Estimates, from a fitted model

# ML-estimated volume per atom V₀ [Å³]; ML-estimated shear modulus [GPa]; ML-estimated Debye temperature [K]; ML-estimated enthalpy of formation from the elements [eV/at.]; ML-estimated bulk modulus [GPa]
Rb₃RhF₇ | 17.72 12.8 220 -2.49 27
Na₅Tb₄Ge₄O₁₆F | 13.64 40.4 410 -2.77 100
LuGa2 | 19.67 52 280 -0.63 80
CaCdAsO₄F | 13.26 35.9 370 -2.32 80
ZnSc0.08Y0.92Nb2O7 | 12.18 58 450 -2.97 150
ZnCrO₄ | 12.48 38.0 430 -1.72 77
CDyS₂ | 19.35 29.1 290 -1.27 68
BH₅C₅NNaF₃ (space group P-1, triclinic) | 10.62 7.3 290 -0.84 14
Li₂GaAg | 15.48 23.4 280 -0.29 51
BiPtP6H3 | 16.68 25.5 270 -0.17 44
LiScF₄ | 11.19 37.1 490 -3.93 75
Cs₂SnF₆ | 19.76 9.5 170 -2.98 18
Sr₃YIr₂O₉ | 13.48 46.7 360 -2.39 150
Y₂Ta₃Ge₄ | 18.81 71 310 -0.69 130
Ti₅MnAsNO₄F₇ | 13.50 42.4 420 -2.95 90
Nd₀.₃₉Pr₁.₆₁Zr₂O₇ | 13.95 84 500 -3.81 160
Cs₄Fe₂C₃O₁₂ | 17.24 14.2 230 -1.80 32
CsKMnSi₄O₁₀ | 15.76 26.7 390 -2.89 55
HoNbS₄ | 21.3 30.2 290 -1.56 78
W₆I₁₁ | 32.8 10.7 110 -0.20 18
Na₂V₂Te₃O₁₂ (space group Pbcn, orthorhombic) | 14.17 25.1 320 -1.77 45
AlAgBr₄ | 31.6 5.7 120 -1.12 13
LaAs₄H₄NO₈F₈ | 13.16 11.3 250 -1.90 25
VMo₃O₁₁ | 14.43 28.8 360 -2.03 39